the LaSi2/ZnO(000-1) interface was studied in ML-r2SCAN meta-GGA, where its areal energy density of the interface equals -4.02 J/m2.